A fitted model's guesses for known or invented materials

| compound | theory | remark | density ρ [g/cm3] |
|---|---|---|---|
| Ge₁₆Sb₄Se₃₂Te₄₈ glass | ML-r2SCAN+rVV10 | a learned potential made the glass | 5.07 |
| 67.4SiO₂-25.7ZnO-7Ga₂O₃ glass (mol%) | ML-r2SCAN+rVV10 | a learned potential made the glass | 3.06 |
| B₀.₆Sr₀.₃₁Sc₀.₀₉O₀.₅₃₈N₀.₅₃₈ glass | ML-r2SCAN+rVV10 | a learned potential made the glass | 3.28 |
| Mo₅₃Al₁₆Ni₂₂Zr₉ glass | ML-r2SCAN meta-GGA | a learned potential made the glass | 8.36 |
| amorphous Ba62Ni38 oxide | ML-r2SCAN+rVV10 | a learned potential made the glass | 5.55 |
| Si₄₅B₅₅ glass | ML-r2SCAN meta-GGA | a learned potential made the glass | 4.23 |
| Ti₀.₆₁Al₀.₃₉O₀.₈₁N₀.₆₆₃ glass | ML-r2SCAN+rVV10 | a learned potential made the glass | 3.80 |
| Si₂₀Te₅₀Se₃₀ glass | ML-r2SCAN+rVV10 | a learned potential made the glass | 4.48 |
| 67Ga₂O₃-33Y₂O₃ glass (mol%) | ML-r2SCAN+rVV10 | a learned potential made the glass | 5.19 |
| W₄₅B₄₁Ti₁₄ glass | ML-r2SCAN meta-GGA | a learned potential made the glass | 12.98 |
| P₄₀Na₁₈Te₂₆S₁₆ glass | ML-r2SCAN+rVV10 | a learned potential made the glass | 3.86 |
| Fe₄₁Hf₅₅Ni₄ glass | ML-r2SCAN meta-GGA | a learned potential made the glass | 12.37 |
| amorphous Sb33W12Te55 | ML-r2SCAN+rVV10 | a learned potential made the glass | 6.20 |
| Mg₇₃B₁₅Si₁₂ glass | ML-r2SCAN meta-GGA | a learned potential made the glass | 2.12 |
| 33.6Ta₂O₅-32.2ZnO-28GeO₂-6.3P₂O₅ glass (mol%) | ML-r2SCAN+rVV10 | a learned potential made the glass | 6.16 |
| Mo₆₅Al₃₅ glass | ML-r2SCAN meta-GGA | a learned potential made the glass | 7.64 |